Machine-learning estimates, not calculations

SiC in P63mc, Cu migration by the vacancy mechanism, 4H, on C's site, paired with a vacancy of C, charge +1 by surrogate HSE06 → diffusion barrier 4.19 eV
MgO in Fm-3m, Na on the Mg site paired with a Mg vacancy, q = -3, rock-salt by estimated r2SCAN → activation energy for migration 1.98 eV
SiO2, +1 state of Sb interstitial, α-quartz by ML-estimated r2SCAN → energy barrier for diffusion (excluding formation) 0.49 eV
rutile TiO2, Y(i) in charge state +3 by ML-r2SCAN → migration barrier 1.38 eV
Al2O3 in C2/m, +1 state of mobile interstitial Co, θ-phase by estimated r2SCAN → long-range migration barrier 0.36 eV
GaAs in F-43m, migration of interstitial tellurium, zinc-blende, charge 0 by ML-r2SCAN → hopping barrier for long-range diffusion 0.92 eV
CaF2 in Fm-3m, S migration by the vacancy mechanism, fluorite-type, on F's site, paired with a vacancy of F, charge -2 by ML-r2SCAN → migration enthalpy 2.93 eV
ZnSe in F-43m, interstitial Ni atom carrying total charge +2, zinc-blende by estimated r2SCAN → migration barrier 0.51 eV